# Machine-learning estimates for known or invented materials (not first-principles results)

## Ti3Ir on BAs(001)
ML-r2SCAN results
interfacial energy: 0.39 J m⁻²

## junction between PbZrO3 and BaxCa1−xSnO3 (x = 0.5), strained to LaLuO3 (001)
an ML model of a dielectric-dependent hybrid with spin–orbit coupling results
remark: this method failed a lab check
conduction band offset ΔEc (positive if lower in PbZrO3): -1.20 eV

## Ir3PdSr2Ge4 (space group P-4m2)
ML-r2SCAN results
shear modulus μ: 31.4 GPa

## Si(111)/Lu5Si3 interface, with interfacial In
ML-r2SCAN results
interfacial energy: 0.74 J m⁻²

## CuNaK2Cl6 (space group Fm-3m)
ML-r2SCAN+rVV10 results
mh*: 2.10 m0

## ScSr3SbO7 (space group I4mm)
ML-HSE06 results
estimated VBM–CBM gap: 4.05 eV

## Sc2SiBTe (space group P-6m2)
ML-PBEsol results
room-temperature resistivity: 20.5 μΩ-cm

## VYO4 (space group I4_1/amd), (100) face, from the bulk band edges
ML-r2SCAN results
ionization energy: 7.99 eV

## V2O5·H2O (space group P1)
ML-r2SCAN results
bulk modulus: 43.6 GPa

## Sr4SeS3 (space group R3m), T/K = 300
ML-r2SCAN+rVV10 results
isotopically pure lattice thermal conductivity: 5.2 W m-1 K-1

## In2WCs (space group I-42d)
ML-r2SCAN+rVV10 results
formation enthalpy: 0.19 eV/atom

## MgS0.0625Se0.9375/In0.5625Ga0.4375As on InP(001)
ML-HSE06 with spin–orbit coupling results
remark: this method failed a lab check
conduction band offset ΔEc (positive if lower in MgS0.0625Se0.9375): -1.07 eV

## Si3N4 (space group P31c), Al on Si's site
ML-HSE06 results
remark: further charges may be stable
charge-state transition level (1-/0) referenced to the VBM: 0.66 eV

## ZnO2H (space group P2_1/c), T/K = 300
ML-r2SCAN+U results
isotopically pure lattice thermal conductivity: 5.6 W m-1 K-1

## SnScGeSi6O (space group R-3m)
ML-r2SCAN results
bulk modulus: 89 GPa

## amorphous Zn62Se22Hf9W7 oxide
ML-r2SCAN+rVV10 results
remark: a learned potential made the glass
Young's modulus E: 74 GPa